# ML estimates for known or invented materials (not simulated directly)

[ML-r2SCAN] Y9MgZr3Ag6Au4 [Pnma, no. 62]: B0 = 79 GPa
[ML-HSE06] Sc2ZnSe2O2 [R32, no. 155]: estimated Eg = 2.7 eV